# Approximate values from a learned model for possibly hypothetical materials

* CsEuSnS4 in P212121: ML-r²SCAN+rVV10 vibrational free energy (600 K) -180 meV/atom
* triclinic Na3GaO(O2)2 in P-1: ML-r²SCAN vibrational free energy (600 K) -69 meV/atom
* natrotantite (Na2Ta4O11): ML-r²SCAN vibrational free energy (600 K) -54 meV/atom
* orthorhombic Cs6K2Mo3F18 in P2221: ML-r²SCAN+U vibrational free energy (600 K) -160 meV/atom
* orthorhombic Th(SO4)(OP)2 in Pnma: ML-r²SCAN vibrational free energy (600 K) -29 meV/atom
* monoclinic gallium(III) telluride (Ga2Te3) in Cm: ML-r²SCAN+rVV10 vibrational free energy (600 K) -216 meV/atom
* monoclinic Sr3Al2P4 in C2/c: ML-r²SCAN vibrational free energy (600 K) -128 meV/atom
* tetragonal Na4Y4Hf2Se3S9 in P422: ML-r²SCAN+rVV10 vibrational free energy (600 K) -149 meV/atom
* orthorhombic LiGeAsTe in Pca21: ML-r²SCAN vibrational free energy (600 K) -162 meV/atom
* monoclinic C7H2Cl3N in P21/c: ML-r²SCAN+rVV10 vibrational free energy (600 K) 59 meV/atom
* triclinic Al4RuO8 in P-1: ML-r²SCAN vibrational free energy (600 K) 13 meV/atom
* Mn3In6Se3S7O2 in P-1: ML-r²SCAN+rVV10 vibrational free energy (600 K) -150 meV/atom